At the ML-r2SCAN+rVV10 with HSE06 band edges level, the 4H SiC(0001)A/RaF2(110) interface shows a valence offset (film less substrate) of 4.89 eV. At the ML-r2SCAN+rVV10 with HSE06 band edges level, the NaCl(100)/Sb2Se3(100) interface, fit 2 shows a valence offset (film less substrate) of -2.17 eV.